## amorphous As32Ge6Si11Te51
ML-r2SCAN+rVV10 results
remark: a learned potential made the glass
tensile modulus: 20.0 GPa

## tetragonal Hf2 N3 Na1 (I4/mmm), (001) surface plane
ML-r²SCAN results
IP: 3.09 eV

## amorphous Sb24Ge11Te38S27
ML-r2SCAN+rVV10 results
remark: a learned potential made the glass
tensile modulus: 19.8 GPa

## Ag(001) in contact with monazite-type LaPO4(010)
ML-r2SCAN+rVV10 with HSE06 band edges results
n-type Schottky barrier height: 3.41 eV